{"formula": "Mg2HgO3(10-11)", "sg": "R-3m", "case": "from the bulk band edges", "xc": "ML-r2SCAN", "VBM depth below vacuum [eV]": 5.43}
{"formula": "NiH2Se4O14(100)", "sg": "P21/c", "case": "from the bulk band edges", "xc": "ML-HSE06", "VBM depth below vacuum [eV]": 9.29}
{"formula": "AgSbO2(102)", "sg": "C2/c", "case": "from the bulk band edges", "xc": "ML-HSE06", "VBM depth below vacuum [eV]": 5.60}
{"formula": "Cd3Fe4V6O24", "sg": "P-1", "case": "(001) surface, from the bulk band edges", "xc": "ML-HSE06", "VBM depth below vacuum [eV]": 8.16}
{"formula": "AgCd2GaSe4", "sg": "I-42m", "case": "(001) surface, from the bulk band edges", "xc": "ML-HSE06", "VBM depth below vacuum [eV]": 5.80}
{"formula": "Tutton's salt Rb2Cr(SO4)2·6H2O(010)", "case": "from the bulk band edges", "xc": "ML-HSE06", "VBM depth below vacuum [eV]": 4.74}
{"formula": "SrLaCuO3", "sg": "Cmcm", "case": "(010) surface, from the bulk band edges", "xc": "ML-HSE06", "VBM depth below vacuum [eV]": 4.04}
{"formula": "ScLaCaTe4(310)", "sg": "P2/m", "case": "from the bulk band edges", "xc": "ML-HSE06", "VBM depth below vacuum [eV]": 5.07}
{"formula": "ThCuNaS3(112)", "sg": "Cmcm", "case": "from the bulk band edges", "xc": "ML-r2SCAN", "VBM depth below vacuum [eV]": 5.21}
{"formula": "Fe4O9P2(001)", "sg": "P21/c", "case": "from the bulk band edges", "xc": "ML-r2SCAN+U", "VBM depth below vacuum [eV]": 5.34}
{"formula": "Cu2Y2LiSbH2S6(001)", "sg": "P-1", "case": "from the bulk band edges", "xc": "ML-r2SCAN+rVV10", "VBM depth below vacuum [eV]": 5.15}
{"formula": "HgCd3Te3Se(10-12)", "sg": "P6422", "case": "from the bulk band edges", "xc": "ML-r2SCAN+rVV10", "VBM depth below vacuum [eV]": 5.55}
{"formula": "SiC(11-20)", "sg": "R-3", "case": "from the bulk band edges", "xc": "ML-r2SCAN", "VBM depth below vacuum [eV]": 6.03}
{"formula": "GaAlB2O6(001)", "sg": "P2/c", "case": "from the bulk band edges", "xc": "ML-HSE06", "VBM depth below vacuum [eV]": 9.11}
{"formula": "SnCaSr2Se4(111)", "sg": "P2/m", "case": "from the bulk band edges", "xc": "ML-r2SCAN+rVV10", "VBM depth below vacuum [eV]": 4.11}
{"formula": "TeO2", "sg": "P4/mnc", "case": "(212) surface, from the bulk band edges", "xc": "ML-r2SCAN+rVV10", "VBM depth below vacuum [eV]": 6.23}
{"formula": "TlCr7I24", "sg": "R-3", "case": "(0001) surface, from the bulk band edges", "xc": "ML-HSE06", "VBM depth below vacuum [eV]": 6.43}
{"formula": "Zn3Te2Se", "sg": "Cc", "case": "(101) surface, from the bulk band edges", "xc": "ML-r2SCAN", "VBM depth below vacuum [eV]": 5.50}
{"formula": "Sc2Zn2O5(100)", "sg": "Pnma", "case": "from the bulk band edges", "xc": "ML-HSE06", "VBM depth below vacuum [eV]": 6.52}
{"formula": "Sr2AsO3N(010)", "sg": "Pnma", "case": "from the bulk band edges", "xc": "ML-r2SCAN", "VBM depth below vacuum [eV]": 5.42}
{"formula": "PuMgCsSe3(010)", "sg": "P1", "case": "from the bulk band edges", "xc": "ML-r2SCAN+rVV10", "VBM depth below vacuum [eV]": 3.40}
{"formula": "Cs2RbWF6", "sg": "Fm-3m", "case": "(100) surface, from the bulk band edges", "xc": "ML-HSE06", "VBM depth below vacuum [eV]": 3.13}
{"formula": "LiClO4(001)", "sg": "Pnma", "case": "from the bulk band edges", "xc": "ML-r2SCAN", "VBM depth below vacuum [eV]": 8.74}
{"formula": "NaSr3OsO6", "sg": "R-3c", "case": "(01-12) surface, from the bulk band edges", "xc": "ML-HSE06", "VBM depth below vacuum [eV]": 2.98}
{"formula": "Ga4CaO7(110)", "sg": "C2/c", "case": "from the bulk band edges", "xc": "ML-r2SCAN", "VBM depth below vacuum [eV]": 6.89}
{"formula": "Sr4MgO5", "sg": "R3m", "case": "(11-20) surface, from the bulk band edges", "xc": "ML-HSE06", "VBM depth below vacuum [eV]": 4.07}
{"formula": "apatite-type Sr10P6O24S(0001)", "case": "from the bulk band edges", "xc": "ML-r2SCAN", "VBM depth below vacuum [eV]": 4.21}
{"formula": "Ge3P4", "sg": "P-43m", "case": "(100) surface, from the bulk band edges", "xc": "ML-r2SCAN", "VBM depth below vacuum [eV]": 5.23}
{"formula": "Bi8BaSe6S13(100)", "sg": "Pmc21", "case": "from the bulk band edges", "xc": "ML-r2SCAN", "VBM depth below vacuum [eV]": 5.38}
{"formula": "Cu2BaCl8(20-1)", "sg": "C2", "case": "from the bulk band edges", "xc": "ML-HSE06", "VBM depth below vacuum [eV]": 8.37}
{"formula": "PtCs2Se12(100)", "sg": "P213", "case": "from the bulk band edges", "xc": "ML-HSE06", "VBM depth below vacuum [eV]": 5.49}
{"formula": "YN5", "sg": "P21/m", "case": "(10-1) surface, from the bulk band edges", "xc": "ML-r2SCAN", "VBM depth below vacuum [eV]": 6.17}